Machine-learning estimates, not calculations

With surrogate r2SCAN+rVV10, we obtain for P63/mmc Nb2GaC(0001) on Fd-3m ZrMo2(111) a work of separation of 5.92 J/m². With surrogate r2SCAN+rVV10, we obtain for the P-3m1 CaI2(0001)/I41/a CaWO4(112) interface a work of separation of 0.24 J/m². Calculations on the P-3m1 TiSe2(0001)/Fm-3m BaF2(110) interface with surrogate r2SCAN+rVV10 (remark: this method failed a lab check: work of separation) yield a work of separation of 0.25 J/m². With surrogate r2SCAN+rVV10, we obtain for Pbcn Mo2C(111) on P63/mmc Nb2AlC(0001) a work of separation of 4.52 J/m². With surrogate r2SCAN+rVV10, we obtain for the P63/mmc Ho(10-10)/Pm-3m Cu3Au(100) interface a work of separation of 3.21 J/m². Calculations on the Pm-3m Ni3Ge(111)/I4/mcm Mo5Ge3(101) interface with surrogate r2SCAN+rVV10 yield a work of separation of 3.38 J/m². Calculations on the F-43m CdTe(100)/I4/mmm Ba2SnO4(001) interface with surrogate r2SCAN+rVV10 yield a work of separation of 0.48 J/m². Calculations on the I-42d CuAlSe2(101)/I4/mmm Sr2ZnN2(001) interface with surrogate r2SCAN+rVV10 yield a work of separation of 0.63 J/m².